Machine-learning estimates, not calculations

## 2H-WS2 (P63/mmc), Ag–Cu complex (Ag(W)–Cu(W))
surrogate DFT-HSE06 results
remark: shallow levels aren't counted
(2-/-) double acceptor level above the valence band: 0.76 eV

## monoclinic ZrO2 (P21/c), Ti on Zr's site next to interstitial Co
ML-estimated DFT-HSE06 results
remark: shallow levels aren't counted
(0/+) donor level above the valence band: 3.42 eV

## 2H-MoS2 (P63/mmc), Mg–P complex (Mg(Mo)–P(S))
ML-predicted DFT-HSE06 results
remark: shallow levels aren't counted
acceptor ionization energy (-/0): 0.23 eV

## monoclinic ZnGaInO4 (P2/m), Sn–Ta complex (Sn(In)–Ta(Zn)), an ordered alloy
ML-predicted DFT-HSE06 results
remark: shallow levels aren't counted
(2+/3+) triple donor level above the valence band: 2.44 eV

## rutile SnO2 (P42/mnm), Ba–K complex (Ba(Sn)–K(i))
ML-predicted DFT-HSE06 results
remark: shallow levels aren't counted
(0/+) donor level above the valence band: 0.77 eV

## zinc-blende SiC, B–F complex (B(C)–F(C))
estimated DFT-HSE06 results
remark: shallow levels aren't counted
(0/2+) transition level above the valence band: 1.34 eV

## C-type Sc2O3, S–H complex (S(O)–H(i))
ML-DFT-HSE06 results
remark: shallow levels aren't counted
(+/3+) transition level above the valence band: 1.66 eV

## ferroelectric orthorhombic HfO2, Ta–Na complex (Ta(Hf)–Na(i))
ML-estimated DFT-HSE06 results
remark: shallow levels aren't counted
(2-/0) transition level above the valence band: 5.01 eV

## monoclinic ordered Hf0.5Zr0.5O2 (Pc), Ba–vacancy complex (Ba(Hf)–V(Zr)), an ordered alloy
ML-predicted DFT-HSE06 results
remark: shallow levels aren't counted
acceptor ionization energy (-/0): 1.53 eV

## Si, Au–Cl complex (Au(Si)–Cl(i))
ML-DFT-HSE06 results
remark: shallow levels aren't counted
(0/+) donor level above the valence band: 0.28 eV

## alpha-Al2O3 (R-3c), Sn–Ti complex (Sn(Al)–Ti(Al))
surrogate DFT-HSE06 results
remark: shallow levels aren't counted
acceptor ionization energy (-/0): 5.76 eV

## HfSiO4 (I41/amd), F on O's site next to W on Si's site
ML-DFT-HSE06 results
remark: shallow levels aren't counted
(4-/3-) transition level above the valence band: 7.15 eV